{"compound": "PdY6B3", "space_group": "P1", "method": "ML-r²SCAN", "T_lum (film thickness 10 nm) [%]": 35.2}
{"compound": "monoclinic NiMnGe2O6", "space_group": "C2/c, No. 15", "method": "ML-r²SCAN+U", "C12 [GPa]": 93}
{"compound": "AlN(10−10)–Au(001) interface", "method": "ML-r²SCAN+rVV10", "equilibrium interface separation deq [Å]": 2.15}
{"compound": "triclinic Lu2Ge6H6S5Br4", "space_group": "P-1, No. 2", "method": "ML-r²SCAN+rVV10", "density of states effective mass of holes [mₑ]": 2.45}